Surrogate-model predictions for real and hypothetical materials.

When monolayer MoSe2 on CoSi2(110) is calculated with ML-r2SCAN+rVV10, the unrelaxed work of adhesion is 0.66 J/m^2.
We ran ML-r2SCAN+rVV10 on monolayer antimonene on NiSi2(111) and found that its unrelaxed work of adhesion is 0.79 J/m^2.
When 1L-WSe2 in contact with NbSe2 is calculated with ML-r2SCAN+rVV10, the unrelaxed work of adhesion is 0.32 J/m^2.
When 1L-arsenene in contact with Pt3Sn(111) is calculated with ML-r2SCAN+rVV10, the unrelaxed work of adhesion is 1.51 J/m^2.
When 1L-α-In2Se3 (octahedral In down) in contact with Pd(100) is calculated with ML-r2SCAN+rVV10, the unrelaxed work of adhesion is 2.12 J/m^2.
When monolayer Bi2Te3 on RhTe2 is calculated with ML-r2SCAN+rVV10, the unrelaxed work of adhesion is 0.32 J/m^2.
We ran ML-r2SCAN+rVV10 on 1L-GaS in contact with Mg(10-10) and found that its unrelaxed work of adhesion is 0.28 J/m^2.
We ran ML-r2SCAN+rVV10 on 1L-phosphorene in contact with IrTe2 and found that its unrelaxed work of adhesion is 0.33 J/m^2.
We ran ML-r2SCAN+rVV10 on 1L-PdS2 in contact with Pt(110) and found that its unrelaxed work of adhesion is 1.81 J/m^2.
When monolayer BiOCl on TiN(110) is calculated with ML-r2SCAN+rVV10, the unrelaxed work of adhesion is 1.48 J/m^2.
When 1L-GeSe in contact with Bi(0001) is calculated with ML-r2SCAN+rVV10, the unrelaxed work of adhesion is 0.40 J/m^2.
We ran ML-r2SCAN+rVV10 on monolayer SnO on TaC(100) and found that its unrelaxed work of adhesion is 0.74 J/m^2.
We ran ML-r2SCAN+rVV10 on 1L-WSi2N4 in contact with Zr(10-10) and found that its unrelaxed work of adhesion is 0.65 J/m^2.
When 1L-GaS in contact with VSe2 is calculated with ML-r2SCAN+rVV10, the unrelaxed work of adhesion is 0.26 J/m^2.
We ran ML-r2SCAN+rVV10 on 1L-SnSe in contact with PdBi2 and found that its unrelaxed work of adhesion is 0.46 J/m^2.
When monolayer MoSSe (S side down) on Au(110) is calculated with ML-r2SCAN+rVV10, the unrelaxed work of adhesion is 0.83 J/m^2.
When 1L-PtSe2 in contact with CoSi2(110) is calculated with ML-r2SCAN+rVV10, the unrelaxed work of adhesion is 1.03 J/m^2.
When monolayer InSe on Ag(100) is calculated with ML-r2SCAN+rVV10, the unrelaxed work of adhesion is 0.60 J/m^2.
When 1L-Sb2Te3 in contact with Ag(100) is calculated with ML-r2SCAN+rVV10, the unrelaxed work of adhesion is 0.85 J/m^2.
When 1L-HfSe2 in contact with NiTe2 is calculated with ML-r2SCAN+rVV10, the unrelaxed work of adhesion is 0.28 J/m^2.
When 1L-GeSe in contact with Cd(10-10) is calculated with ML-r2SCAN+rVV10, the unrelaxed work of adhesion is 0.55 J/m^2.
We ran ML-r2SCAN+rVV10 on 1L-ZrSe3 in contact with Mg(10-10) and found that its unrelaxed work of adhesion is 1.61 J/m^2.
We ran ML-r2SCAN+rVV10 on 1L-InSe in contact with NiTe2 and found that its unrelaxed work of adhesion is 0.27 J/m^2.
When monolayer WSi2N4 on HfN(100) is calculated with ML-r2SCAN+rVV10, the unrelaxed work of adhesion is 0.70 J/m^2.
We ran ML-r2SCAN+rVV10 on 1L-SnS in contact with NbC(100) and found that its unrelaxed work of adhesion is 0.76 J/m^2.
When 1L-WSSe (Se side down) in contact with Mg(10-10) is calculated with ML-r2SCAN+rVV10, the unrelaxed work of adhesion is 0.43 J/m^2.
When 1L-WSi2N4 in contact with Td-MoTe2 is calculated with ML-r2SCAN+rVV10, the unrelaxed work of adhesion is 0.27 J/m^2.
We ran ML-r2SCAN+rVV10 on monolayer MoSe2 on VN(100) and found that its unrelaxed work of adhesion is 0.61 J/m^2.
When 1L-InSe in contact with Cu(100) is calculated with ML-r2SCAN+rVV10, the unrelaxed work of adhesion is 0.85 J/m^2.
We ran ML-r2SCAN+rVV10 on monolayer α-In2Se3 (tetrahedral In down) on W(110) and found that its unrelaxed work of adhesion is 5.14 J/m^2.
We ran ML-r2SCAN+rVV10 on 1L-SnO in contact with NiSi2(111) and found that its unrelaxed work of adhesion is 0.86 J/m^2.
We ran ML-r2SCAN+rVV10 on monolayer α-In2Se3 (tetrahedral In down) on 1T-TaSe2 and found that its unrelaxed work of adhesion is 0.25 J/m^2.